the InAs/In0.5Ga0.5As heterojunction (substrate: Al0.25Ga0.75As(110)) was studied in ML-HSE06 + SOC (remark: this method failed a lab check), where its conduction band offset ΔE_c (positive if lower in InAs) equals 0.3 eV.